crystal	symmetry	system	method	remark	result
BiSbTe3	R3m	-	ML-r2SCAN	-	incompressibility 22.2 GPa
Ba3Li2CaSe6	P-1	-	ML-HSE06	-	estimated band-gap energy 1.88 eV
W₃Te₂Se₄	C2/c	-	ML-r2SCAN and r2SCAN+rVV10	-	high-frequency dielectric constant 12.5
Mg3GeBi2O8	P2/c	temperature: 300	ML-r2SCAN	-	mean κ_lat at 300 K with no phonon–isotope scattering (r2SCAN phonon BTE) 4.8 W/m·K
SrHfO₃/LaScO₃ heterojunction, (001) orientation, at the in-plane lattice constant of PbTiO₃	-	-	an ML model of a dielectric-dependent hybrid + SOC	this method failed a lab check	ΔEv (SrHfO₃ relative to LaScO₃) -0.54 eV
BaY₂S₄	C222	-	ML-r2SCAN	-	clamped-ion permittivity ε∞ computed with the r2SCAN functional 5.48
Nb₂Ni	F222	-	ML-r2SCAN	-	intrinsic resistivity at 300 K 74 micro-ohm cm
Sr₅Pa₁₀S₁₂O₁₈	P3	-	ML-r2SCAN	-	hole eff. mass 3.3 m₀